- SrTa<sub>4</sub>InSi<sub>3</sub>Ru<sub>6</sub>(01-12) surface in P3m1, trigonal: ML-r2SCAN surface formation energy 1.93 J m⁻²
- Al<sub>3</sub>AgAs<sub>2</sub>Se<sub>2</sub> in P-4m2, tetragonal, Ge incorporated on the As sublattice: ML-r²SCAN with HSE06 band edges (remark: further charges may be stable) ε(0/-) − E<sub>v</sub> 0.57 eV
- β-Al<sub>0.25</sub>In<sub>0.25</sub>Ga<sub>1.5</sub>O<sub>3</sub>/β-Al<sub>1.5</sub>Ga<sub>0.5</sub>O<sub>3</sub> heterostructure (substrate: β-Ga<sub>2</sub>O<sub>3</sub>(010)): an ML model of a dielectric-dependent hybrid with spin–orbit coupling (remark: this method failed a lab check) conduction band offset ΔE<sub>c</sub> (positive if lower in β-Al<sub>0.25</sub>In<sub>0.25</sub>Ga<sub>1.5</sub>O<sub>3</sub>) 1.47 eV
- Ir in Fm-3m, cubic, isolated Sr impurity: ML-r2SCAN heat of solution with respect to the pure elemental solute 3.53 eV
- Ag<sub>2</sub>SO<sub>3</sub> in P2<sub>1</sub>/c, monoclinic, Cl incorporated on the O sublattice: ML-r²SCAN with HSE06 band edges (remark: further charges may be stable) ε(0/-) − E<sub>v</sub> 2.17 eV
- CsNaS in P4/nmm: ML-r²SCAN and r²SCAN+rVV10 static relative permittivity 8.2
- C<sub>2</sub>H<sub>6</sub>N<sub>4</sub>S in P-1, triclinic: ML-r²SCAN+rVV10 formation energy -0.16 eV/atom
- Ca14Cd4Ni3O21 in C2/c: ML-r²SCAN+U formation energy -2.58 eV/atom
- Rh<sub>3</sub>UB in Pm-3m, cubic, Rh/B site exchange, charge: 0: ML-r2SCAN antisite pair formation energy (nearby sites) 2.45 eV
- V18Mo14W5 in C2/m: ML-r2SCAN estimated E<sub>g</sub> 0.00 eV
- RhSbSe in P213, (110) surface: ML-r²SCAN+rVV10 surface formation energy 1.55 J m⁻²
- VNbTi<sub>2</sub>O<sub>9</sub> in Cc, monoclinic: ML-r2SCAN (remark: without LO-TO splitting) maximum zone-center phonon frequency (no LO-TO splitting) 976 cm⁻¹
- Ba<sub>2</sub>TeBr<sub>2</sub>(010) surface in Pnma, orthorhombic, from the bulk band edges: ML-r²SCAN+rVV10 ionization potential 4.38 eV
- BaCaZnSe4 in Pm: ML-r2SCAN hole eff. mass 0.71 m_e
- In<sub>0.75</sub>Al<sub>0.25</sub>As/AlAs heterostructure (substrate: AlAs(001)): ML-HSE06 with spin–orbit coupling (remark: this method failed a lab check) conduction band offset ΔE<sub>c</sub> (positive if lower in In<sub>0.75</sub>Al<sub>0.25</sub>As) 0.40 eV
- ZnF2 in P42/mnm, F migration by the vacancy mechanism, charge: -1, path: the easiest: ML-r²SCAN on a learned potential's paths E<sub>mig</sub> 0.52 eV
- RbBe2Cd2P3 in Cm: ML-r2SCAN incompressibility 55 GPa
- Cu(111)/1L-ZrSe<sub>2</sub> junction: ML-r²SCAN+rVV10 with HSE06 band edges (remark: this method failed a lab check) electron barrier height 0.22 eV
- amorphous 79.6SiO<sub>2</sub>·7.5Ta<sub>2</sub>O<sub>5</sub>·12.9ZnO: ML-r2SCAN (remark: a learned potential made the glass) static relative permittivity ε<sub>r</sub> 5.58
- Zr<sub>2</sub>GeO<sub>6</sub>(114) surface in I4<sub>1</sub>/a, tetragonal: ML-PBEsol ionization potential 7.16 eV
- amorphous 65.8SiO<sub>2</sub>·25.5La<sub>2</sub>O<sub>3</sub>·8.7Sc<sub>2</sub>O<sub>3</sub>: an ML model of a learned potential ρ 4.23 g/cm^3
- In<sub>0.1875</sub>Al<sub>0.8125</sub>As/AlAs heterostructure (substrate: AlAs<sub>0.375</sub>Sb<sub>0.625</sub>(001)): ML-HSE06 with spin–orbit coupling (remark: this method failed a lab check) conduction band offset ΔE<sub>c</sub> (positive if lower in In<sub>0.1875</sub>Al<sub>0.8125</sub>As) -0.13 eV
- Cu<sub>2</sub>Zr<sub>4</sub>PbSe in P4/mmm, tetragonal: ML-HSE06 estimated E<sub>g</sub> 0.00 eV
- Ca<sub>23</sub>HgSb<sub>8</sub>B<sub>8</sub>O<sub>24</sub> in P1, triclinic: ML-r²SCANh static relative permittivity 13.2